Machine-learning estimates, not calculations

{"formula": "monoclinic zirconia", "sg": "P21/c", "case": "Ba at the Zr position next to the Cr interstitial", "xc": "ML-HSE", "remark": "shallow levels aren't counted", "transition level above valence band (-2/-3) [eV]": 5.17}
{"formula": "β-gallium oxide", "case": "diffusion of interstitial N, -3 charge state", "xc": "surrogate HSE", "migration barrier [eV]": 1.47}
{"formula": "ferroelectric orthorhombic hafnium oxide", "case": "hafnium divacancy", "xc": "ML-estimated HSE", "binding energy (positive if they attract) (v_Hf(0) + v_Hf(0) → v_Hf–v_Hf(0)) [eV]": 1.51}
{"formula": "InGaZnO4", "sg": "P2/m", "case": "Ge on In's site next to Re on Ga's site, an ordered alloy", "xc": "ML-HSE", "remark": "shallow levels aren't counted", "transition level above valence band (+5/+4) [eV]": 1.07}
{"formula": "4H-silicon carbide", "case": "As at the Si position next to Be at the C position", "xc": "ML-estimated HSE", "remark": "shallow levels aren't counted", "transition level above valence band (+1/0) [eV]": 0.51}
{"formula": "alpha-gallium nitride", "case": "C at the N position next to Y at the Ga position", "xc": "surrogate HSE", "binding energy (positive if they attract) (C_N(-1) + Y_Ga(0) → C_N–Y_Ga(-1)) [eV]": -0.43}
{"formula": "bcc molybdenum", "case": "vacancy-assisted diffusion of substitutional Be on Mo sites", "xc": "ML-r²SCAN", "migration barrier [eV]": 1.32}
{"formula": "h-boron nitride", "case": "Mg at the B position next to a N vacancy", "xc": "ML-HSE", "binding energy (positive if they attract) (between neutral defects) [eV]": 6}
{"formula": "diamond cubic Si", "sg": "Fd-3m", "case": "interstitial N next to interstitial vanadium (V, which isn't a vacancy)", "xc": "ML-estimated HSE", "binding energy (positive if they attract) (between neutral defects) [eV]": 2.41}
{"formula": "HfZrO4", "sg": "Pc", "case": "Mg on Hf's site next to Mg on Zr's site, an ordered alloy", "xc": "ML-HSE", "binding energy (positive if they attract) (Mg_Hf(-1) + Mg_Zr(0) → Mg_Hf–Mg_Zr(-1)) [eV]": 1.17}
{"formula": "α-alumina", "sg": "R-3c", "case": "F at the O position next to the K interstitial", "xc": "estimated HSE", "remark": "shallow levels aren't counted", "transition level above valence band (+2/0) [eV]": 6.64}
{"formula": "zircon-type hafnium silicate", "case": "Be at the Hf position next to La at the Hf position", "xc": "estimated HSE", "binding energy (positive if they attract) (Be_Hf(0) + La_Hf(-1) → Be_Hf–La_Hf(-1)) [eV]": 1.12}